# Surrogate-model predictions for real and hypothetical materials (not simulated directly)

formula & space group & theory & volume per atom [Å^3/atom] \\
\hline
TaV13Re2Mo9 & P-4m2 & ML-DFT-r2SCAN & 14.2 \\
AcHI2 & #194 & ML-HSE06+D3 & 30.7 \\